{"compound": "monoclinic rubidium tungsten oxide Rb2WO4(110) slab", "space_group": "C2/m", "method": "ML-r²SCAN", "VBM depth below vacuum [eV]": 5.82}
{"compound": "triclinic Li3As3S2O4(010) slab", "space_group": "P1", "method": "ML-r²SCAN", "VBM depth below vacuum [eV]": 5.38}
{"compound": "monoclinic yttrium tantalum oxide Y5Ta2O12(11-2) slab", "space_group": "C2/m", "method": "ML-r²SCAN", "VBM depth below vacuum [eV]": 2.93}
{"compound": "tetragonal barium strontium copper oxide Ba7SrCu16O16(101) slab", "space_group": "I-42m", "method": "ML-r²SCAN", "VBM depth below vacuum [eV]": 3.28}